Estimated by a model fitted to DFT

Within ML-r2SCAN+rVV10, I4/m Nb5Se4(100) on I4/m Ti4O5(101) is found to have a work of separation per unit area of 1.53 J/m2.